At the ML-r2SCAN shifted to the HSE06 gap level, K4NaCl5 [P3m1] shows an ideal solar cell efficiency for a 0.5 μm thick absorber with direct absorption only of 0.0 %.

At the ML-DFT (r2SCAN) level, O6RbTaTe [Ima2] shows a vib. free energy (600 K) of -61 meV/atom.

According to ML-r2SCAN+rVV10, cubic PbSe (100) on hexagonal GaS (0001) has an interfacial dipole shift of 0.04 eV.

According to ML-DFT (r2SCAN), Tb5S7 [C2/m] has a resistivity–mean free path product along the best axis of 29.9 ×10⁻¹⁶ Ω m².

According to ML-DFT (r2SCAN), La2Au2Al [P4/mbm] has an interband imaginary permittivity ε″ at 1 eV of 36.9.

At the ML-DFT (r2SCAN) level, BaGa4Ni3Sn2 [P2] shows a modulus of elasticity of 94 GPa.

According to ML-r2SCAN + spin-orbit coupling, Cs2S5Te2W2 [P21] has an energy separation of the spin-split conduction bands of 17.5 meV.

At the ML-r2SCAN+rVV10 level, Rh (001) on B-terminated Ta2B (001) (remark: this method failed a lab check) shows a work of adhesion W_ad (at most 2γ_metal) of 5.9 J/m2.

At the ML-DFT (r2SCAN) level, Fe4LaPd [I-4m2] shows a fraction of incident sunlight absorbed by an opaque specimen of 39.9 %.

At the ML-r2SCAN+rVV10 shifted to the HSE06 gap level, CsI4PdTl [Pmmm] shows a refractive index along the c axis at 589 nm of 2.39.

According to ML-DFT (r2SCAN), Ge3O15Sr5Ti2 [P21/m] has a r2SCAN band gap without spin-orbit coupling of 3.06 eV.

According to ML-DFT (r2SCAN), Ag3C2SiY3 [P-62m] has a width of the hyperbolic frequency range of 0.000 eV.

At the ML-DFT (r2SCAN) level, AlGaTiY [I-4m2] shows a stiffness coefficient c11 of 119 GPa.

According to ML-DFT (r2SCAN), AsSbSiZn (001) [I212121] has a direction-averaged surface stress (tensile positive) of 1.16 N/m.

According to ML-r2SCAN+U, CrFeO5Zr [R-3m] has a volume magnetization μ_0M of 0.011 T.

According to ML-DFT (r2SCAN), SrCa(CO3)2 [P321] has a stiffness coefficient c13 of 49 GPa.